Predictions of a model fitted to DFT for real and hypothetical materials (not simulated directly)

| Formula | Space group | Theory | Static electronic birefringence |
|---|---|---|---|
| SnBeRb2S4 | I-4, #82 | ML-r2SCAN+rVV10 shifted to the HSE06 gap | 0.102 |
| SrZnCaP2O8 | P-1, #2 | ML-r2SCAN+U shifted to the HSE06 gap | 0.0190 |
| C14H34B18SrOSe4 | P1, #1 | ML-r2SCAN+rVV10 shifted to the HSE06 gap | 0.148 |
| SnCaBaCl6 | P-31c, #163 | ML-r2SCAN+rVV10 shifted to the HSE06 gap | 0.0177 |
| TlLiAc2O4 | Cmcm | ML-r2SCAN shifted to the HSE06 gap | 0.035 |
| TaSrK3O5 | P-3m1, #164 | ML-r2SCAN+rVV10 shifted to the HSE06 gap | 0.051 |
| Ta6Ga2Fe2I9Br9 | P-1 | ML-r2SCAN+rVV10 shifted to the HSE06 gap | 0.109 |
| CeLaS2Se | P3m1, #156 | ML-r2SCAN shifted to the HSE06 gap | 0.031 |